Approximate values: calculated results with some random noise added.

Approximate HSE06 with spin–orbit coupling | a MgSe₀.₀₆₂₅Te₀.₉₃₇₅/Hg₀.₃₁₂₅Cd₀.₆₈₇₅Te heterostructure, (110) orientation, at the in-plane lattice constant of CdTe | valence band lineup (MgSe₀.₀₆₂₅Te₀.₉₃₇₅ measured from Hg₀.₃₁₂₅Cd₀.₆₈₇₅Te) | -0.8 eV
For diffusion of interstitial Ti in bixbyite scandia (Ia3̄, cubic, net charge +4) (remark: r2SCAN's barrier changed by -0.44 eV from the smaller supercell to the larger, so it may not be converged in the cell's size; In r2SCAN a form with the displaced host atom further from the guest, or the host further rearranged, lies up to 0.1 eV below the lowest compact form), the approximate r2SCAN E_mig for 3D diffusion is about 1.15 eV.
For the Sb dopant occupying Si site 1 in layer 4 of an amorphous Ti₀.₅₀(Si,Ge)0.50 contact to Si₀.₅Ge₀.₅ (1 Ge and 3 Si nearest neighbors, sample 2), the bulk-to-site segregation energy expected from approximate r2SCAN (VASP, relaxed, spin orbit: False) is -0.28 eV.
The unrelaxed W_sep that approximate r2SCAN assigns to SiO₂ with a TiW overlayer (remark: a learned potential made the glass) is 3.41 J/m2.
Within approximate r2SCAN+rVV10, the ideal work of separation (W_sep) for a film of orthorhombic Rb₂Se₃(110) on SnSe(100) (Pnma) comes to 0.42 J/m2.
In approximate r2SCAN, the binding energy (positive means attraction) for (Ta_Hf-Y_Hf)⁴⁻ from Ta_Hf³⁻ + Y_Hf⁻ associated with the Ta–Y complex (Ta_Hf–Y_Hf) in HZO (Pc, monoclinic, an ordered alloy) (remark: some electrons of Ta_Hf–Y_Hf(-4) may be the host's own; some electrons of Ta_Hf(-3) may be the host's own) is -0.2 eV.
Entry for a native O interstitial in IGZO (P2/m, monoclinic, an ordered alloy): approximate PBE0 transition level (0/2-) above E_v = 2.56 eV.
Q: What is the approximate r2SCAN+rVV10 with HSE06 band edges barrier height Φ_Bp for a hexagonal Hf₅Al₃N(0001) contact on InSe(0001) (P6₃/mmc) (remark: this method failed a lab check: a barrier's change between two metals on one substrate)? A: 0.7 eV.
For reference, the approximate HSE06 acceptor level (0/-) above E_v for the Ga–Sn complex (Ga_Si–Sn_Si) in silicon is about 0.66 eV.
For the N–Y complex (N_O–Y_Zr) in zircon-type ZrSiO₄, the approximate r2SCAN lowest energy found at a separation of 4.25 Å relative to the nearest-neighbor pair (charge state -2) is -0.66 eV.
In the approximate r2SCAN description of Sc on Ga's site next to interstitial F in wurtzite GaN (P63mc) (remark: Sc_Ga–F_i can rearrange into a lower defect), the metastable acceptor level (0/-) above E_v is 0.08 eV.
Estimated transition level (2+/0) below E_c for the Al–vacancy complex (Al_Ga–V_O) in IGZO (P2/m, monoclinic, an ordered alloy) (approximate HSE06): 0.57 eV.
In approximate PBE0, the double donor level (2+/+) above E_v associated with B on Si's site next to Ti on Hf's site in HfSiO4 (I41/amd) (remark: the host may rearrange around B_Si–Ti_Hf(+1); the host may rearrange around B_Si–Ti_Hf(+2)) is -0.08 eV.
The short answer is that the approximate HSE06 with spin–orbit coupling valence band lineup (In₀.₅₆₂₅Ga₀.₄₃₇₅As₀.₅Sb₀.₅ measured from In₀.₅₆₂₅Ga₀.₄₃₇₅As₀.₇₅Sb₀.₂₅) for an In₀.₅₆₂₅Ga₀.₄₃₇₅As₀.₅Sb₀.₅/In₀.₅₆₂₅Ga₀.₄₃₇₅As₀.₇₅Sb₀.₂₅ heterostructure, (001) orientation, at the in-plane lattice constant of InAs is about 0.14 eV.
We consider a (101̄3) GB in Ru with O, C and O interstitials at sites 1, 2 and 3 respectively, for which the approximate r2SCAN E_seg per defect is about -0.94 eV.
The predicted interfacial segregation energy (Ge bulk reference) for F in an interfacial interstitial site of the Ge-on-Si(001) heterostructure (1.69×10¹⁴ per cm²), using approximate r2SCAN, is about -0.01 eV.
The value we adopt for the approximate r2SCAN+rVV10 with HSE06 band edges conduction band lineup (WSeS measured from In₂Se₃-oct) of the WSeS/In2Se3-oct vdW heterojunction is 1.15 eV.
